Machine-learning estimates, not calculations

Calculations on a complex of a Re-for-Hf substitution and the H interstitial (Re_Hf–H_i) in hafnia (Pca21) with ML-HSE06 (remark: shallow levels aren't counted) yield a (0/-) level relative to the valence band maximum of 4.15 eV.
Calculations on Bi interstitial migration in zirconium dioxide (P21/c) (monoclinic, 3+ charge state) with ML-predicted r2SCAN yield a migration barrier of 2.25 eV.
With estimated HSE06, we obtain for I interstitial migration in copper(I) oxide (Pn-3m) (cuprite, 3+ charge state) a migration barrier of 1.18 eV.
With ML-HSE06, we obtain for a complex of a Ga-for-O substitution and the Na interstitial (Ga_O–Na_i) in theta-aluminum oxide (C2/m) a binding energy of the complex for (Ga_O-Na_i)²⁺ formed from Ga_O⁺ + Na_i⁺ (positive if bound) of -0.11 eV.
With ML-estimated r2SCAN, we obtain for vacancy-mediated Re diffusion on the B sublattice in boron arsenide (F-43m) (zinc-blende, 1- charge state) a migration barrier of 3.48 eV.
Calculations on a complex of a Ga-for-Sn substitution and a Sc-for-Sn substitution (GaSn–ScSn) in rutile tin dioxide (P42/mnm) with ML-estimated HSE06 yield a binding energy of the complex for (Ga_Sn-Sc_Sn)⁻ formed from Ga_Sn⁻ + Sc_Sn⁰ (positive if bound) of 0.43 eV.
Calculations on Se interstitial migration in InGaAs2 (P-4m2) (ordered zinc-blende, 2+ charge state) with ML-r2SCAN yield a migration barrier of 0.88 eV.
Calculations on Bi migration by the vacancy mechanism in SiC (P63mc) (4H, on Si's site, paired with a vacancy of Si, charge +2) with estimated r2SCAN yield a migration barrier of 6.36 eV.
With ML-estimated HSE06, we obtain for Ca interstitial migration in yttrium oxyfluoride (R-3m) (rhombohedral, 2+ charge state) a migration barrier of 1.49 eV.
With surrogate HSE06, we obtain for a complex of a Be-for-Si substitution and an O-for-Si substitution (BeSi–OSi) in zinc-blende SiGe (alloy in an ordered configuration) a binding energy of the complex for (Be_Si-O_Si)⁰ formed from Be_Si²⁻ + O_Si²⁺ (positive if bound) of 1.22 eV.
With ML-HSE06, we obtain for Sb on C's site next to interstitial C in C (Fd-3m) a binding energy of the complex for n-type limit, EF = Ec (positive if bound) of 5.02 eV.
Calculations on a complex of a Na-for-Ca substitution and a Ni-for-Ca substitution (NaCa–NiCa) in calcium fluoride (Fm-3m) with surrogate HSE06 (remark: shallow levels aren't counted) yield a (2-/3-) level relative to the valence band maximum of 8.07 eV.